ML-r²SCAN gives Au2Pt8Si (Pmm2) a B<sub>0</sub> of 228 GPa.

ML-r2SCAN+rVV10 gives a-GeSbSe (atomic ratio Ge:Sb:Se = 8:17:75) (remark: a learned potential made the glass) a Young's modulus E of 16.0 GPa.

ML-r²SCAN gives Sr<sub>7</sub>O(BO<sub>3</sub>)<sub>4</sub> (No. 15) an effective mass of holes of 13.9 m_0.

ML-r2SCAN+U predicts that titanium(III) metaphosphate (No. 9) has an effective mass of holes of 21.4 m_0.

ML-HSE predicts that amorphous As70Sr18Ta12 oxide (remark: a learned potential made the glass) has a predicted electronic gap counting tail states of 4.52 eV.

an ML model of the study of a defect (r2SCAN, against HSE06's band edges) predicts that a Sb<sub>Ge</sub> center in α-magnesium orthogermanate (remark: further charges may be stable) has an energy of formation of the defect with the Fermi energy at the gap centre, in the growth limit that favours it of 1.14 eV.

ML-r2SCAN+U+rVV10 predicts that RbCrF<sub>5</sub> (No. 26) has a B<sub>0</sub> of 25.0 GPa.

ML-r2SCAN with HSE06 band edges predicts that Br on S's site in KNaHfS3 (C2/m) (in the growth that favours it most) (remark: further charges may be stable) has an E<sub>form</sub> (E<sub>F</sub> at midgap) of -0.17 eV.

ML-r2SCAN+rVV10 predicts that amorphous Al52Si48 at 1.772 g/cm³ (remark: a learned potential made the glass) has an energy of formation from the elements of 0.24 eV per atom.

ML-r²SCAN gives KBeAs (No. 187) a CBM effective mass of 0.54 m_0.

ML-HSE06+SOC predicts that Zn0.5Cd0.5Se0.5Te0.5/Al0.5625Ga0.4375Sb on InP(001) (remark: this method failed a lab check) has a ΔE<sub>c</sub> (Al<sub>0.5625</sub>Ga<sub>0.4375</sub>Sb relative to Zn<sub>0.5</sub>Cd<sub>0.5</sub>Se<sub>0.5</sub>Te<sub>0.5</sub>) of 0.45 eV.

ML-r2SCAN with HSE06 band edges gives a S<sub>Se</sub> center in IrSbSe (No. 198) (in the growth that favours it most) (remark: further charges may be stable) an E<sub>form</sub> (E<sub>F</sub> at midgap) of 0.08 eV.

ML-r2SCAN with HSE06's shift predicts that a-Hf<sub>18</sub>Ti<sub>11.7</sub>Si<sub>3.7</sub>O<sub>66.7</sub> (remark: a learned potential made the glass; this method failed a lab check) has a predicted Tauc-plot optical bandgap of 4.30 eV.

ML-r2SCAN+rVV10 predicts that the Li<sub>3</sub>PO<sub>4</sub> (110)–CuPd (110) interface (remark: this method failed a lab check) has a W<sub>sep</sub> of 0.62 J/m².

ML-r²SCAN gives a-Y<sub>30.3</sub>Sr<sub>7.5</sub>Al<sub>3.7</sub>O<sub>58.5</sub> (remark: a learned potential made the glass) a static dielectric constant of 16.5.

ML-HSE06+SOC predicts that the Al<sub>0.875</sub>Ga<sub>0.125</sub>As<sub>0.75</sub>Sb<sub>0.25</sub>/InAlAs (In fraction 0.125) heterojunction, coherently strained to (110)-oriented In<sub>0.49</sub>Ga<sub>0.51</sub>As (remark: this method failed a lab check) has a ΔE<sub>v</sub> (Al<sub>0.875</sub>Ga<sub>0.125</sub>As<sub>0.75</sub>Sb<sub>0.25</sub> relative to In<sub>0.125</sub>Al<sub>0.875</sub>As) of 0.27 eV.

ML-r2SCAN+rVV10 predicts that F-43m ZnS(110) on F-43m AlSb(111)A, fit 2 (remark: this method failed a lab check) has a W<sub>sep</sub> of 0.68 J/m².

ML-r²SCAN gives Hf<sub>6</sub>Nb<sub>8</sub>Ga<sub>4</sub>Au<sub>15</sub> (No. 69) an E<sub>form</sub> of -0.40 eV per atom.

ML-r²SCAN predicts that Na<sub>6</sub>Sc<sub>3</sub>Cu<sub>8</sub>Sb<sub>14</sub>S<sub>4</sub> (No. 5) has an E<sub>form</sub> of -0.55 eV per atom.

ML-r2SCAN+rVV10 predicts that tetragonal InBi (001) on monoclinic Y<sub>2</sub>SiO<sub>5</sub> (10-1) (remark: this method failed a lab check) has a W<sub>sep</sub> of 0.39 J/m².

ML-r²SCAN gives germanium dissolved at low concentration in hafnium (No. 191) a heat of solution with respect to the pure elemental solute of -0.61 eV.

ML-HSE predicts that lanthanum yttrium sulfide (No. 11) has an ε<sub>∞</sub> of 6.16.

ML-r2SCAN+rVV10 predicts that the (100) facet of MnPtGe (No. 62) has a surface energy σ of 1.38 J/m².

ML-r2SCAN+rVV10 gives Fr<sub>7</sub>Y<sub>2</sub>Tl<sub>2</sub>I<sub>13</sub>Cl<sub>2</sub> (No. 160) an E<sub>form</sub> of -1.64 eV per atom.

ML-r²SCAN gives the (211) facet of VSrGa<sub>2</sub> (No. 123) a WF of 3.01 eV.

ML-RPBE predicts that the (010) facet of Zr<sub>2</sub>Ti<sub>2</sub>Al<sub>2</sub>Ga<sub>5</sub> (No. 65) has a N adsorption energy (RPBE) of -0.83 eV.

ML-r2SCAN with HSE06 band edges gives Ca on Sr's site in SrCaS2 (P4/mmm) (remark: further charges may be stable) a (+/0) donor level above the valence band of 0.01 eV.

ML-r²SCAN predicts that Ag<sub>3</sub>Tl/HfO<sub>2</sub>, with 4.5 O/nm² at the interface (remark: a learned potential made the glass) has an unrelaxed W<sub>ad</sub> of 2.66 J/m².

ML-r²SCAN gives amorphous Sb79Y21 oxide (remark: a learned potential made the glass) a form. energy of -2.11 eV per atom.

ML-r2SCAN+rVV10 gives the (110) surface of ScRh15Br48 (Cm) a surface energy σ of 0.30 J/m².

ML-r²SCAN predicts that one germanium and one copper atom with their lattice sites swapped in CuGe<sub>4</sub> (No. 58) (charge: 0) has an E<sub>f</sub> (close antisite pair) of 1.04 eV.

ML-r²SCAN gives the (21-30) surface of Ba7Cl2F12 (P-6) a surface energy σ of 0.50 J/m².